Output of a DFT surrogate for known or invented materials (not simulated directly)

* Sr2TaN3 in C2/c, interstitial N: ML-DD-RSH-CAM (remark: further charges may be stable) (+/0) level relative to the valence band maximum 1.50 eV
* triclinic AlK3N2 in P-1, K self-interstitial (K_i): ML-r2SCAN+rVV10 with HSE06 band edges (remark: further charges may be stable) (+/0) level relative to the valence band maximum 1.75 eV
* triclinic PtSi3P2 in P1, H interstitial (H_i): ML-DD-RSH-CAM (remark: further charges may be stable) (+/0) level relative to the valence band maximum 0.82 eV
* orthorhombic W3Sr4S7 in C2221, substitutional F impurity at the S site (F_S): ML-r2SCAN with HSE06 band edges (remark: further charges may be stable) (+/0) level relative to the valence band maximum 1.09 eV
* tetragonal PdS in P42/m, H interstitial (H_i): ML-HSE06 (remark: further charges may be stable) (+/0) level relative to the valence band maximum 0.85 eV
* Ca(SCN)2 in C2/c, F on S's site: ML-r2SCAN with HSE06 band edges (remark: further charges may be stable) (+/0) level relative to the valence band maximum 1.01 eV
* orthorhombic AlMg2SbN4 in Pmn21, N monovacancy (V_N): ML-HSE06 (remark: further charges may be stable) (+/0) level relative to the valence band maximum 2.90 eV
* trigonal Mg2SrAs2 in P-3m1, substitutional La impurity at the Sr site (La_Sr): ML-r2SCAN+rVV10 with HSE06 band edges (remark: further charges may be stable) (+/0) level relative to the valence band maximum 1.88 eV
* Zn4SeS3 in R3m, Al on Zn's site: ML-r2SCAN with HSE06 band edges (remark: further charges may be stable) (+/0) level relative to the valence band maximum 2.71 eV
* tetragonal Li8N2Se in I41md, substitutional Fe impurity at the Li site (Fe_Li): ML-HSE06 (remark: further charges may be stable) (+/0) level relative to the valence band maximum 1.74 eV
* InAl3As4 in P-43m, As vacancy: ML-r2SCAN+rVV10 with HSE06 band edges (remark: further charges may be stable) (+/0) level relative to the valence band maximum 1.15 eV
* trigonal K8Sb2Se in P3m1, substitutional B impurity at the K site (B_K): ML-HSE06 (remark: further charges may be stable) (+/0) level relative to the valence band maximum 1.01 eV